At the ML-r2SCAN level, the (112) surface plane of YAsO4 (I41/a) (from the bulk band edges) shows an ionisation energy of 8.01 eV. According to ML-r2SCAN, the (110) surface plane of Ca2MgTeO6 (Fm-3m) (from the bulk band edges) has an ionisation energy of 6.89 eV. According to ML-HSE06, the (100) surface plane of Zr2PON (Pnnm) (from the bulk band edges) has an ionisation energy of 5.13 eV. According to ML-r²SCAN+rVV10, the (100) surface of C14H20CoCuN4O12 (P-1) (from the bulk band edges) has an ionisation energy of 5.16 eV. At the ML-r2SCAN level, the (010) surface plane of ordered Ba0.2Ca0.8O (C2/m) (from the bulk band edges) shows an ionisation energy of 3.74 eV. According to ML-r²SCAN+U, the (010) surface plane of BiMnF6 (P21/c) (from the bulk band edges) has an ionisation energy of 7.69 eV. According to ML-HSE06, the (100) surface plane of N (Fd-3m) (from the bulk band edges) has an ionisation energy of 9.25 eV. According to ML-r2SCAN, the (01-13) surface plane of CaCdS2 (P3m1) (from the bulk band edges) has an ionisation energy of 5.54 eV.